ML estimates for materials that may not exist.

ML-r2SCAN+rVV10 gives P4/mmm TiAlN2(001) [rock salt (100)] on I213 Hg3S2Cl2(100) a minimum interfacial distance of 2.29 Å.
ML-r²SCAN predicts that K3TePt3C13 in No. 160 (remark: probably metallic, and in good metals electrons carry most of the heat) has a minimum lattice thermal conductivity of 0.750 W/m-K.